| Crystal | Symmetry | System | Method | Remark | Result |
|---|---|---|---|---|---|
| CsNa7MnCoBr8F4 | P21/m | - | ML-r²SCAN+U+rVV10 shifted to the HSE06 gap | - | limiting efficiency of a 0.5-micrometre-thick solar cell based on the direct absorption spectrum 0.0 % |
| USr$_3$Se$_6$ | R-3c | - | ML-r²SCAN+rVV10 shifted to the HSE06 gap | - | limiting efficiency of a 0.5-micrometre-thick solar cell based on the direct absorption spectrum 22.4 % |
| ZnBeGe$_2$As$_4$ | I-4 | - | ML-DFT-r2SCAN | - | highest longitudinal piezoelectric charge constant d 1.4 pC/N |
| C$_{15}$H$_{18}$BrNO$_4$S | P2$_1$ | - | ML-r²SCAN + spin-orbit coupling | - | r²SCAN bandgap including SOC 3.94 eV |
| glassy ZrCaScO$_x$ (Zr:Ca:Sc = 66:18:16) | - | - | ML-r²SCAN with HSE06's shift | a learned potential made the glass; this method failed a lab check | n at 633 nm 2.100 |
| Y$_3$Sc$_3$TaB$_2$MoC$_2$ | Pmmm | - | ML-DFT-r2SCAN | - | atomization energy per atom 5.87 eV/atom |
| Ta$_2$Cu$_4$MgSc | R-3m | - | ML-DFT-r2SCAN | - | solar absorptance of an opaque sample 42.9 % |
| La$_{10}$Si$_9$Sn$_4$SbPd$_{12}$ | P-6m2 | - | ML-DFT-r2SCAN | - | reflectivity for light of wavelength 550 nm 45.7 % |
| Y2Co | R-3m | - | ML-DFT-r2SCAN | - | electrical resistivity times electron MFP 24.9 ×10⁻¹⁶ Ω m² |
| ZnCdBa$_2$O$_2$Te$_2$ | P3m1 | - | ML-DFT-HSE06 | - | estimated lowest direct bandgap 2.59 eV |
| PbGe$_3$Se$_4$ | R3m | - | ML-r²SCAN+rVV10 | - | estimated SOC-corrected minimum direct gap 0.46 eV |
| Cu$_2$MgGe | Pnma | neutral copper monovacancy, copper chemical potential at its upper limit | ML-DFT-r2SCAN | - | formation energy before relaxation 0.52 eV |
| RuAgBa$_2$O$_6$ | C2/m | absolute temperature 300 K | ML-DFT-r2SCAN | - | median phonon group velocity (heat-carrying modes) 2.12 km s⁻¹ |
| Ni$_3$Zr$_5$P | P6$_3$/mcm | - | ML-DFT-r2SCAN | - | real permittivity ε′ at 633 nm 0.1 |
| LiRh2Si2 | P4/mbm | - | ML-DFT-r2SCAN | - | lowest bare plasma energy over all polarisations 4.07 eV |
| Ir$_{10}$Fe$_2$Ti$_5$Mg$_3$ | P-4m2 | - | ML-DFT-r2SCAN | - | Young's modulus E 297 GPa |
| C$_6$H$_{16}$AgAsF$_4$N$_4$ | C2/c | - | ML-r²SCAN+rVV10 | - | estimated lowest direct bandgap 3.10 eV |
| Ba3HgF8 | P-1 | - | ML-DFT-r2SCAN | - | single-crystal elastic constant C66 23.0 GPa |
| AuPtAg$_2$In$_2$ | P3m1 | - | ML-DFT-r2SCAN | - | imaginary part of the interband dielectric function at 0.5 eV 73 |
| Cu$_3$ScDyGe$_4$ | P4/mmm | - | ML-DFT-r2SCAN | - | negative ratio of transverse to axial strain 0.269 |
| HfRu (110)/As$_2$S$_3$ (010) | - | - | ML-r²SCAN+rVV10 | - | interface dipole barrier -0.53 eV |
| LaBr$_2$Cl | P2$_1$/m | - | ML-r²SCAN + spin-orbit coupling | - | spin-orbit-induced spin splitting in the conduction band 0.0 meV |
| C$_{14}$H$_9$BrO$_3$S | Fmmm | - | ML-r²SCAN shifted to the HSE06 gap | - | birefringence at a wavelength of 589 nm 0.52 |
| Ba$_3$Ge$_4$Se$_7$ | Fddd | - | ML-DFT-HSE06 | - | electronic polarizability α$_e$ 74 Å³ per formula unit |